# Machine-learning estimates for known or invented materials (not first-principles results)

ML-r²SCAN run on Ni4SbSi2 (space group P21/m) finished: interband part of Im ε(ω) at a photon energy of 0.5 eV = 57
ML-r²SCAN run on Ni4Au3Bi2 (space group C2/m) finished: interband part of Im ε(ω) at a photon energy of 0.5 eV = 81